A fitted model's guesses for possibly hypothetical materials (not calculations):

formula	theory	remark	threshold voltage shift ΔV_th [V]
stack with a mixed oxide of tantalum (50%) and vanadium (50%) between amorphous SiO2 and amorphous HfO2	ML-DFT (r2SCAN)	a learned potential made the glass; this method failed a lab check; the HfO2 is largely crystalline	-0.288
stack with a mixed oxide of aluminum (75%) and thallium (25%) between amorphous SiO2 and amorphous HfO2	ML-DFT (r2SCAN)	a learned potential made the glass; this method failed a lab check; the HfO2 is largely crystalline	-0.313
stack with a mixed oxide of lutetium (75%) and thulium (25%) between amorphous SiO2 and amorphous HfO2	ML-DFT (r2SCAN)	a learned potential made the glass; this method failed a lab check; the HfO2 is largely crystalline	-0.234
stack with a mixed oxide of samarium (75%) and tellurium (25%) between amorphous SiO2 and amorphous HfO2	ML-DFT (r2SCAN)	a learned potential made the glass; this method failed a lab check; the HfO2 is largely crystalline	-0.492
amorphous SiO2/HfO2 with an oxide layer of 75% V and 25% Ce	ML-DFT (r2SCAN)	a learned potential made the glass; this method failed a lab check; the HfO2 is largely crystalline	-0.356
stack with a mixed oxide of barium (75%) and lanthanum (25%) between amorphous SiO2 and amorphous HfO2	ML-DFT (r2SCAN)	a learned potential made the glass; this method failed a lab check; the HfO2 is largely crystalline	-1.213
stack with a mixed oxide of gallium (50%) and lutetium (50%) between amorphous SiO2 and amorphous HfO2	ML-DFT (r2SCAN)	a learned potential made the glass; this method failed a lab check; the HfO2 is largely crystalline	-0.078
a-SiO2/UO_x/a-HfO2	ML-DFT (r2SCAN)	a learned potential made the glass; this method failed a lab check; the HfO2 is largely crystalline	-0.257
amorphous SiO2/HfO2 with an oxide layer of Ce, at 3.6×10¹⁴ cations/cm²	ML-DFT (r2SCAN)	a learned potential made the glass; this method failed a lab check; the HfO2 is largely crystalline	-0.486
stack with a mixed oxide of rubidium (75%) and yttrium (25%) between amorphous SiO2 and amorphous HfO2	ML-DFT (r2SCAN)	a learned potential made the glass; this method failed a lab check; the HfO2 is largely crystalline	-1.736
stack with a mixed oxide of barium (50%) and boron (50%) between amorphous SiO2 and amorphous HfO2	ML-DFT (r2SCAN)	a learned potential made the glass; this method failed a lab check; the HfO2 is largely crystalline	-0.967
stack with a mixed oxide of gallium (75%) and indium (25%) between amorphous SiO2 and amorphous HfO2	ML-DFT (r2SCAN)	a learned potential made the glass; this method failed a lab check; the HfO2 is largely crystalline	0.047
stack with a mixed oxide of technetium (75%) and gadolinium (25%) between amorphous SiO2 and amorphous HfO2	ML-DFT (r2SCAN)	a learned potential made the glass; this method failed a lab check; the HfO2 is largely crystalline	-0.258
stack with a mixed oxide of tellurium (75%) and dysprosium (25%) between amorphous SiO2 and amorphous HfO2	ML-DFT (r2SCAN)	a learned potential made the glass; this method failed a lab check; the HfO2 is largely crystalline	-0.692
amorphous SiO2/HfO2 with an oxide layer of Ti, at 10.9×10¹⁴ cations/cm²	ML-DFT (r2SCAN)	a learned potential made the glass; this method failed a lab check; the HfO2 is largely crystalline	-0.090
(Mo,Gd)O_x-inserted amorphous SiO2/HfO2 at a cation dose of 10.9×10¹⁴ cm⁻² (50% Mo, 50% Gd)	ML-DFT (r2SCAN)	a learned potential made the glass; this method failed a lab check; the HfO2 is largely crystalline	-0.274
amorphous SiO2/HfO2 with an oxide layer of 75% Po and 25% Al	ML-DFT (r2SCAN)	a learned potential made the glass; this method failed a lab check; the HfO2 is largely crystalline	-0.754
stack with a mixed oxide of actinium (50%) and samarium (50%) between amorphous SiO2 and amorphous HfO2	ML-DFT (r2SCAN)	a learned potential made the glass; this method failed a lab check; the HfO2 is largely crystalline	-0.558
stack with a mixed oxide of beryllium (50%) and cerium (50%) between amorphous SiO2 and amorphous HfO2	ML-DFT (r2SCAN)	a learned potential made the glass; this method failed a lab check; the HfO2 is largely crystalline	-0.318
amorphous SiO2/HfO2 with an oxide layer of 75% Ag and 25% Al	ML-DFT (r2SCAN)	a learned potential made the glass; this method failed a lab check; the HfO2 is largely crystalline	-0.799
stack with a mixed oxide of lithium (50%) and dysprosium (50%) between amorphous SiO2 and amorphous HfO2	ML-DFT (r2SCAN)	a learned potential made the glass; this method failed a lab check; the HfO2 is largely crystalline	-0.673
stack with a mixed oxide of barium (50%) and tin (50%) between amorphous SiO2 and amorphous HfO2	ML-DFT (r2SCAN)	a learned potential made the glass; this method failed a lab check; the HfO2 is largely crystalline	-0.796
stack with a mixed oxide of boron (50%) and niobium (50%) between amorphous SiO2 and amorphous HfO2	ML-DFT (r2SCAN)	a learned potential made the glass; this method failed a lab check; the HfO2 is largely crystalline	-0.192
stack with a mixed oxide of bismuth (50%) and molybdenum (50%) between amorphous SiO2 and amorphous HfO2	ML-DFT (r2SCAN)	a learned potential made the glass; this method failed a lab check; the HfO2 is largely crystalline	-0.491